Approximate values from a learned model (not first-principles results)

With ML-DFT-r2SCAN, we obtain for a-(Hf0.81Ti0.12Si0.07)O2 (remark: a learned potential made the glass) a dielectric constant κ (static) of 18.5.
With ML-DFT-r2SCAN, we obtain for amorphous titanium silicon tantalum oxide (Ti0.5Si0.44Ta0.06O2.03) (remark: a learned potential made the glass) a dielectric constant κ (static) of 10.7.
With ML-DFT-r2SCAN, we obtain for amorphous zinc titanium tin oxide (Zn0.73Ti0.15Sn0.12O1.27) (remark: a learned potential made the glass) a dielectric constant κ (static) of 15.7.
Calculations on amorphous hafnium aluminum silicon oxide (Hf0.44Al0.28Si0.28O1.86) with ML-DFT-r2SCAN (remark: a learned potential made the glass) yield a dielectric constant κ (static) of 10.8.
With ML-DFT-r2SCAN, we obtain for amorphous Ge61Zr39 oxide (remark: a learned potential made the glass) a dielectric constant κ (static) of 11.6.
With ML-DFT-r2SCAN, we obtain for a-Te-Se-Sb-Ge (28 at.% Se, 25 at.% Sb and 12 at.% Ge, balance Te) (remark: a learned potential made the glass) a dielectric constant κ (static) of 28.2.
With ML-DFT-r2SCAN, we obtain for amorphous aluminum hafnium titanium oxide (Al0.75Hf0.19Ti0.06O1.625) (remark: a learned potential made the glass) a dielectric constant κ (static) of 11.5.
With ML-DFT-r2SCAN, we obtain for amorphous Ge71Si14Hf8Ta7 oxide (remark: a learned potential made the glass) a dielectric constant κ (static) of 6.63.
With ML-DFT-r2SCAN, we obtain for amorphous tantalum hafnium silicon zirconium oxide (Ta0.53Hf0.28Si0.13Zr0.06O2.265) (remark: a learned potential made the glass) a dielectric constant κ (static) of 15.5.
With ML-DFT-r2SCAN, we obtain for amorphous Si73Ca21Ta6 oxide (remark: a learned potential made the glass) a dielectric constant κ (static) of 6.22.
Calculations on amorphous Sb46Si26Sn24Ga4 oxide with ML-DFT-r2SCAN (remark: a learned potential made the glass) yield a dielectric constant κ (static) of 10.8.
With ML-DFT-r2SCAN, we obtain for a-Si19.6Ti18.1O36.1N26.2 (remark: a learned potential made the glass) a dielectric constant κ (static) of 14.7.